Estimated by a model fitted to DFT

Crystal  Symmetry  Case  Theory  Result
monoclinic ZrO2  P21/c  Cd on Zr's site next to interstitial Na  ML-predicted HSE  pairing energy for Cd_Zr (q = -2) + Na_i (q = +1) -> (Cd_Zr-Na_i) (q = -1) (positive if bound) 0.91 eV
HfZrO4  Pc  S on O's site next to Si on Hf's site, an ordered alloy  ML-HSE  pairing energy for S_O (q = 0) + Si_Hf (q = -1) -> (S_O-Si_Hf) (q = -1) (positive if bound) 1.11 eV
β-silicon nitride  P6_3/m, hexagonal  Sc_Si–Zr_Si pair  ML-HSE  pairing energy for Sc_Si (q = +1) + Zr_Si (q = 0) -> (Sc_Si-Zr_Si) (q = +1) (positive if bound) 0.34 eV
wurtzite aluminum nitride  -  Fe_Al–Y_Al pair  ML-predicted HSE  pairing energy for Fe_Al (q = +1) + Y_Al (q = 0) -> (Fe_Al-Y_Al) (q = +1) (positive if bound) 0.23 eV
α-aluminum oxide  -  As_Al–Ba_Al pair  estimated HSE  pairing energy for As_Al (q = -2) + Ba_Al (q = -1) -> (As_Al-Ba_Al) (q = -3) (positive if bound) -0.24 eV
cubic Sc2O3  Ia-3  Cl on O's site next to Zr on Sc's site  ML-predicted HSE  pairing energy for Cl_O (q = +1) + Zr_Sc (q = +1) -> (Cl_O-Zr_Sc) (q = +2) (positive if bound) -0.27 eV
diamond-cubic germanium  Fd-3m, cubic  B_Ge–Cl_i pair  estimated HSE  pairing energy for neutral pair from neutral constituents (positive if bound) 1.3 eV
zinc-blende ZnSe  F-43m  Nb on Zn's site next to a vacancy of Se  ML-estimated HSE  pairing energy for Nb_Zn (q = -1) + V_Se (q = 0) -> (Nb_Zn-V_Se) (q = -1) (positive if bound) 1.3 eV